ML-HSE06 predicts that copper substituting for aluminum (CuAl) in monoclinic Al2La4O9 (P2_1/c) (remark: further charges may be stable) has a (0/1+) thermodynamic transition level above the valence band edge of 0.67 eV.